Estimated by a model fitted to DFT

Crystal & Space group & System & Theory & Result \\
\hline
CuAu-I ordered InGaAs2 & P-4m2 & Al on Ga's site next to a vacancy of In, an ordered alloy & ML-predicted HSE & binding energy (positive if they attract) (Al_Ga(0) + v_In(-2) → Al_Ga–v_In(-2)) 0.07 eV \\
zinc-blende ZnSe & F$\bar{4}$3m, cubic & Mg–Al complex (MgZn–AlZn) & ML-estimated HSE & binding energy (positive if they attract) (Fermi level at the conduction band's bottom) 0.07 eV \\
diamond-cubic germanium & - & Mg–Ga complex (MgGe–GaGe) & ML-estimated HSE & binding energy (positive if they attract) (between neutral defects) -0.08 eV \\
rutile titanium(IV) oxide & P4$_2$/mnm, tetragonal & Cu–Cl complex ($\mathrm{Cu_{i}}$–$\mathrm{Cl_{O}}$) & ML-estimated HSE & binding energy (positive if they attract) (Cl_O(+3) + Cu_i(+2) → Cl_O–Cu_i(+5)) -0.18 eV \\
rutile tin(IV) oxide & P4$_2$/mnm, tetragonal & F–Be complex (FO–BeSn) & ML-estimated HSE & binding energy (positive if they attract) (Be_Sn(-2) + F_O(+1) → Be_Sn–F_O(-1)) 1.58 eV \\
HfZrO4 & Pc & B on Zr's site next to N on O's site, an ordered alloy & surrogate HSE & binding energy (positive if they attract) (B_Zr(-1) + N_O(+3) → B_Zr–N_O(+2)) 2.88 eV \\
beta-gallia & - & Zr–B complex (ZrGa–BGa) & ML-predicted HSE & binding energy (positive if they attract) (Fermi level at the host's own trapped hole's level) -0.1 eV \\
α-quartz germanium oxide & - & Y–In complex (YGe–InGe) & ML-HSE & binding energy (positive if they attract) (between neutral defects) 1.18 eV \\
zinc-blende ZnS & F-43m & interstitial F next to interstitial Li & ML-predicted HSE & binding energy (positive if they attract) (Fermi level at the conduction band's bottom) 0.5 eV \\
zinc-blende gallium monoarsenide & F$\bar{4}$3m, cubic & Te–Nb complex (TeAs–NbGa) & estimated HSE & binding energy (positive if they attract) (between neutral defects) 0.32 eV \\
zircon (ZrSiO$_4$) & - & K–Fe complex (KSi–FeZr) & ML-estimated HSE & binding energy (positive if they attract) (Fe_Zr(-1) + K_Si(-2) → Fe_Zr–K_Si(-3)) 0.52 eV \\
w-aluminium nitride & - & C–B complex ($\mathrm{C_{i}}$–$\mathrm{B_{Al}}$) & estimated HSE & binding energy (positive if they attract) (Fermi level at mid-gap) 1.86 eV \\